Surrogate-model predictions.

With ML-DFT-r2SCAN, we obtain for Pr2Co2SiC in #71 an intraband plasma frequency of 2.17 eV.
With ML-DFT-r2SCAN, we obtain for Zr2ScGaFe2Rh2 in #156 an intraband plasma frequency of 2.15 eV.
With ML-DFT-r2SCAN, we obtain for Pt4Mn2Ir3 in #63 an intraband plasma frequency of 3.15 eV.
With ML-DFT-r2SCAN, we obtain for Sc2Co2Ga in #71 an intraband plasma frequency of 3.20 eV.
Calculations on Tb5NiPb3 in #193 with ML-DFT-r2SCAN yield an intraband plasma frequency of 2.11 eV.
Calculations on Mg4Au2Zn in #166 with ML-DFT-r2SCAN yield an intraband plasma frequency of 6.47 eV.
Calculations on CuInSn4 in #15 with ML-DFT-r2SCAN yield an intraband plasma frequency of 5.71 eV.
With ML-r2SCAN, from the Fermi surface, we obtain for Rh2CuGa in #225 an average unscreened plasma frequency of 5.99 eV.
With ML-DFT-r2SCAN, we obtain for Ca2PdGe2 in #12 an intraband plasma frequency of 3.23 eV.
Calculations on Ca2Tc2In in Cmmm with ML-DFT-r2SCAN yield an intraband plasma frequency of 4.15 eV.
With ML-DFT-r2SCAN, we obtain for ZrTaFeSiAu2 in #12 an intraband plasma frequency of 2.05 eV.
With ML-DFT-r2SCAN, we obtain for LiCoSi in #99 an intraband plasma frequency of 3.61 eV.
With ML-r2SCAN+rVV10, we obtain for Nb4CuNiSe2S8 in I-4m2 an intraband plasma frequency of 1.40 eV.
Calculations on La5ScN4 in #12 with ML-DFT-r2SCAN yield an intraband plasma frequency of 2.63 eV.
With ML-DFT-r2SCAN, we obtain for Pt8Nb2As in #71 an intraband plasma frequency of 2.98 eV.
With ML-r2SCAN+rVV10, we obtain for Ca6RhBi2 in #189 an intraband plasma frequency of 1.48 eV.
Calculations on Mg4Mn3Zn2Cr2Ru in Amm2 with ML-DFT-r2SCAN yield an intraband plasma frequency of 2.36 eV.
Calculations on La3Mg2V4 in #12 with ML-DFT-r2SCAN yield an intraband plasma frequency of 1.77 eV.
Calculations on Ba2Sr3MgAu6 in #25 with ML-DFT-r2SCAN yield an intraband plasma frequency of 3.65 eV.
Calculations on U3Cu3Hf4 in #220 with ML-DFT-r2SCAN yield an intraband plasma frequency of 1.55 eV.
Calculations on Cr3NiSb4 in #164 with ML-r2SCAN, from the Fermi surface yield an average unscreened plasma frequency of 3.39 eV.
Calculations on Y4Nb14Cr28Ge3C21 in #156 with ML-DFT-r2SCAN yield an intraband plasma frequency of 1.48 eV.
Calculations on Sr3In4Sn4 in P2/c with ML-DFT-r2SCAN yield an intraband plasma frequency of 2.77 eV.
With ML-DFT-r2SCAN, we obtain for CuSn8Ag4 in #139 an intraband plasma frequency of 5.89 eV.